Estimates for ideal, clean interfaces

At the ML-r2SCAN+rVV10 level, Pm-3m YbHg(100) on Cmc21 Cs2S3(010) (remark: this method failed a lab check: work of separation) shows a work of separation (WoS) of 1.4 J/m². According to ML-r2SCAN+rVV10, Pnma Sr3SiO(010) on Fm-3m KBr(100) has a work of separation (WoS) of 0.36 J/m². According to ML-r2SCAN+rVV10, P6/mmm CoSn(10-10) on P63/m Nb3S4(11-20) has a work of separation (WoS) of 1.5 J/m². According to ML-r2SCAN+rVV10, ThO2(110) with an Au(111) overlayer (remark: this method failed a lab check: a work of adhesion's change between two substrates) has an interfacial cleavage energy of 0.92 J/m². According to ML-r2SCAN+rVV10, Pm-3m SrTl(111) on P41212 SiO2(001) (remark: this method failed a lab check: work of separation) has a work of separation (WoS) of 2.54 J/m². At the ML-r2SCAN+rVV10 level, Pnnm PtGe2(010) on P4/mmm PdHg(110) shows a work of separation (WoS) of 1.87 J/m². At the ML-r2SCAN+rVV10 level, Pm-3m YPd3(110) on Pm-3m Ti3AlN(110) shows a work of separation (WoS) of 5.08 J/m². At the ML-r2SCAN+rVV10 level, P4/mbm Nb3B2(111) on P63/mmc AuSn(10-10) shows a work of separation (WoS) of 2.92 J/m². At the ML-r2SCAN+rVV10 level, Fm-3m LaSb(100) on R-3m CdCN2(01-12) (remark: this method failed a lab check: work of separation) shows a work of separation (WoS) of 0.77 J/m². According to ML-r2SCAN+rVV10, Fm-3m PbTe(100) on P4/nmm PbBrF(001) has a work of separation (WoS) of 0.24 J/m². According to ML-r2SCAN+rVV10, I4/mmm In(101) on Pnma NiSi(001) has a work of separation (WoS) of 1.67 J/m². At the ML-r2SCAN+rVV10 level, Fd-3m TiW(111) [bcc (111)] on Fm-3m Co2FeSi(110) shows a work of separation (WoS) of 4.92 J/m². According to ML-r2SCAN+rVV10, Fm-3m YSb(100) on Pnma PtSi(100) has a work of separation (WoS) of 1.59 J/m². At the ML-r2SCAN+rVV10 level, I4/mmm La2BiO2(101) on Pm-3m NbRh3(100) shows a work of separation (WoS) of 2.47 J/m². At the ML-r2SCAN+rVV10 level, NaF(110) with a Ru(0001) overlayer (remark: this method failed a lab check: a work of adhesion's change between two substrates) shows an interfacial cleavage energy of 0.64 J/m². At the ML-r2SCAN+rVV10 level, I-43d Bi4Si3O12(100) on P42/mmc PtS(101) shows a work of separation (WoS) of 0.5 J/m². At the ML-r2SCAN+rVV10 level, Fm-3m PaN(111) on F-43m BeS(111)B (remark: this method failed a lab check: work of separation) shows a work of separation (WoS) of 2.18 J/m². At the ML-r2SCAN+rVV10 level, Fm-3m NiSi2(110) on I41md NbAs(103) shows a work of separation (WoS) of 1.74 J/m². According to ML-r2SCAN+rVV10, Pm-3m RuAl(100) on Fm-3m YH2(110) has a work of separation (WoS) of 3.34 J/m². At the ML-r2SCAN+rVV10 level, Fm-3m Ni(100) on Fd-3m LiGa(100) shows a work of separation (WoS) of 3.13 J/m². At the ML-r2SCAN+rVV10 level, Pnma BiF3(101) on F-43m CdS(111)B shows a work of separation (WoS) of 0.94 J/m². According to ML-r2SCAN+rVV10, Pnma Nb2C(201) on P4/nmm TaMoN(001) has a work of separation (WoS) of 3.34 J/m². According to ML-r2SCAN+rVV10, Fm-3m PbF2(110) on I4/m Ba2CaWO6(112) has a work of separation (WoS) of 1.34 J/m². According to ML-r2SCAN+rVV10, P21/m TaSe3(001) on Pm-3m CuAu3(100) has a work of separation (WoS) of 1.24 J/m². According to ML-r2SCAN+rVV10, TiAl(101) on BeAl2O4(100) (olivine structure) (remark: this method failed a lab check: a work of adhesion's change between two substrates) has an interfacial cleavage energy of 1.86 J/m². At the ML-r2SCAN+rVV10 level, I4/mmm MoSi2(001) on F-43m InAs(110) (remark: this method failed a lab check: work of separation) shows a work of separation (WoS) of 1.34 J/m². According to ML-r2SCAN+rVV10, Fd-3m HfMo2(100) on P21/m ZrS3(001) (remark: this method failed a lab check: work of separation) has a work of separation (WoS) of 2.87 J/m². At the ML-r2SCAN+rVV10 level, Immm V3B4(112) on Fm-3m Cu(111) shows a work of separation (WoS) of 3.39 J/m². At the ML-r2SCAN+rVV10 level, P21/m TiS3(001) on Pnna GeAsSe(001) shows a work of separation (WoS) of 0.27 J/m². At the ML-r2SCAN+rVV10 level, Pm-3m CsCl(110) on R-3m SrNiF6(10-10) shows a work of separation (WoS) of 0.37 J/m². At the ML-r2SCAN+rVV10 level, Fm-3m Cu(100) on P42/mnm ZnSb2O6(100) (remark: this method failed a lab check: work of separation) shows a work of separation (WoS) of 1.7 J/m². According to ML-r2SCAN+rVV10, P4/mmm CuAu(001) on I4/mmm Ca4Sb2O(001) (remark: this method failed a lab check: work of separation) has a work of separation (WoS) of 1.67 J/m².